At the ML-r2SCAN level, a (2 0 1) slab of Ba3TiO5 (P4/nmm) (from the bulk band edges) shows a VBM depth below vacuum of 3.42 eV.
According to ML-HSE06, the (001) surface of PtSe3O6F4 (P-1) (from the bulk band edges) has a VBM depth below vacuum of 8.41 eV.
According to ML-r2SCAN, a (01-15) slab of Cd2ScPaO6 (R3) (from the bulk band edges) has a VBM depth below vacuum of 6.58 eV.
At the ML-HSE06 level, a (0 0 1) slab of TlGaAs2 (P-4m2) (from the bulk band edges) shows a VBM depth below vacuum of 4.41 eV.
According to ML-r2SCAN+rVV10, a (1 1 0) slab of CsAgS (I4/mmm) (from the bulk band edges) has a VBM depth below vacuum of 3.99 eV.
At the ML-HSE06 level, a (2-1-16) slab of Mn3MoO6 (R-3) (from the bulk band edges) shows a VBM depth below vacuum of 5.42 eV.
According to ML-HSE06, the (211) surface of PbMgTeO6 (P42nm) (from the bulk band edges) has a VBM depth below vacuum of 8.49 eV.
At the ML-r2SCAN level, the (001) surface of Ca2GaSnN3 (P-1) (from the bulk band edges) shows a VBM depth below vacuum of 3.85 eV.
According to ML-HSE06, the (001) surface of VOF3 (P21/c) (from the bulk band edges) has a VBM depth below vacuum of 11.37 eV.
According to ML-HSE06, a (1 0 -1) slab of K3GdAs2Se8 (C2/c) (from the bulk band edges) has a VBM depth below vacuum of 5.23 eV.
According to ML-HSE06, a (1 3 0) slab of La3ScO6 (Cmc21) (from the bulk band edges) has a VBM depth below vacuum of 5.47 eV.
According to ML-HSE06, a (1 1 1) slab of Y2MgHfO6 (P21/c) (from the bulk band edges) has a VBM depth below vacuum of 7.68 eV.
According to ML-HSE06, the (10-14) surface of BaHfF6 (R-3m) (from the bulk band edges) has a VBM depth below vacuum of 10.55 eV.
According to ML-r2SCAN+rVV10, a (0 1 0) slab of K8ScFe3Sb8S21 (Ama2) (from the bulk band edges) has a VBM depth below vacuum of 4.22 eV.
At the ML-r2SCAN level, a (0 0 1) slab of SbAsS (P21/c) (from the bulk band edges) shows a VBM depth below vacuum of 5.15 eV.
According to ML-HSE06, a (1 0 0) slab of AgAsSe (Pna21) (from the bulk band edges) has a VBM depth below vacuum of 5.13 eV.
According to ML-HSE06, a (1 0 0) slab of beta-CaP2O6 (from the bulk band edges) has a VBM depth below vacuum of 9.84 eV.
According to ML-r2SCAN, a (1 1 0) slab of MgTa2O6 (P42/mnm) (from the bulk band edges) has a VBM depth below vacuum of 7.87 eV.
According to ML-r2SCAN, a (0 1 1) slab of Sr4HfN4 (P-1) (from the bulk band edges) has a VBM depth below vacuum of 2.01 eV.
At the ML-r2SCAN level, a (10-10) slab of SrSi2O5 (P-62m) (from the bulk band edges) shows a VBM depth below vacuum of 6.81 eV.
At the ML-HSE06 level, the (012) surface of SnF4 (P-1) (from the bulk band edges) shows a VBM depth below vacuum of 12.06 eV.
According to ML-r2SCAN, a (1 0 1) slab of ZnP2 (P43212) (from the bulk band edges) has a VBM depth below vacuum of 5.52 eV.
At the ML-r2SCAN+U level, a (1 0 1) slab of CdCrP2O7 (P-1) (from the bulk band edges) shows a VBM depth below vacuum of 5.42 eV.
At the ML-r2SCAN level, a (0 1 0) slab of CsTaWO6 (Imma) (from the bulk band edges) shows a VBM depth below vacuum of 6.38 eV.